Estimated by a model fitted to DFT

surrogate r²SCAN+rVV10 gives SmRh(100)/ZnTe(110) (remark: this method failed a lab check: work of separation) a work of separation per unit area of 1.9 J/m².

surrogate r²SCAN+rVV10 gives NbAs(001)/Ti6O(10-10) a work of separation per unit area of 5.4 J/m².

surrogate r²SCAN+rVV10 gives P-6m2 WC(11-20) on P63/mmc Ho(10-10) a work of separation per unit area of 3.7 J/m².

surrogate r²SCAN+rVV10 gives P-3m1 Cs2PtC2(10-10) on P42/mnm GeO2(100) a work of separation per unit area of 0.5 J/m².

surrogate r²SCAN+rVV10 predicts that TaAs(103)/ZnSe(110) (remark: this method failed a lab check: work of separation) has a work of separation per unit area of 0.4 J/m².

surrogate r²SCAN+rVV10 gives Pt2Si3(0001)/Nd2O3(01-11) (remark: this method failed a lab check: work of separation) a work of separation per unit area of 1.8 J/m².

surrogate r²SCAN+rVV10 predicts that SrCuAs(0001)/hexagonal MoS2(0001) has a work of separation per unit area of 0.9 J/m².

surrogate r²SCAN+rVV10 gives Fm-3m PtIn2(110) on Cmcm ZrSi(001) a work of separation per unit area of 2.2 J/m².

surrogate r²SCAN+rVV10 predicts that ZrPtGe(001)/Ti2Se(010) has a work of separation per unit area of 3.1 J/m².

surrogate r²SCAN+rVV10 predicts that I41md TaP(101) on P63mc AlN(10-10) (remark: this method failed a lab check: work of separation) has a work of separation per unit area of 1.9 J/m².

surrogate r²SCAN+rVV10 gives Ac(111)/PtCoO2(0001) a work of separation per unit area of 5.2 J/m².

surrogate r²SCAN+rVV10 gives LiZnP(110)/Bi2MgO6(110) a work of separation per unit area of 3.4 J/m².

surrogate r²SCAN+rVV10 predicts that P6/mmm HfB2(0001) on P63/mmc Re(10-10) has a work of separation per unit area of 5.4 J/m².

surrogate r²SCAN+rVV10 predicts that the interface between RuAl(110) and BiOCl(001) (matlockite type) (remark: this method failed a lab check: a work of adhesion's change between two substrates) has an interface separation energy of 0.5 J/m².

surrogate r²SCAN+rVV10 gives I41md NbP(101) on I4/mmm WSi2(110) a work of separation per unit area of 3.3 J/m².

surrogate r²SCAN+rVV10 predicts that PbSe(110)/TmNiSb(110) has a work of separation per unit area of 1.9 J/m².

surrogate r²SCAN+rVV10 predicts that CaMg2As2(0001)/Cs2HgO2(101) has a work of separation per unit area of 0.8 J/m².

surrogate r²SCAN+rVV10 gives P-3m1 SrZn2P2(10-11) on Pm-3m UO3(110) a work of separation per unit area of 1 J/m².

surrogate r²SCAN+rVV10 gives body-centered cubic W(110)/SrPo(100) (remark: this method failed a lab check: work of separation) a work of separation per unit area of 1.3 J/m².

surrogate r²SCAN+rVV10 gives NdPt2(110)/V5Si3(110) a work of separation per unit area of 3.9 J/m².

surrogate r²SCAN+rVV10 gives YFeO3(110)/cubic GaN(111)A a work of separation per unit area of 2.4 J/m².

surrogate r²SCAN+rVV10 predicts that WN(10-12)/Li2PdO2(001) (remark: this method failed a lab check: work of separation) has a work of separation per unit area of 1.7 J/m².

surrogate r²SCAN+rVV10 predicts that V5Si3(101)/Ta2AlC(0001) has a work of separation per unit area of 5 J/m².

surrogate r²SCAN+rVV10 predicts that R-3m B13C2(0001) on P63/mmc LiO(0001) (remark: this method failed a lab check: work of separation) has a work of separation per unit area of 2.2 J/m².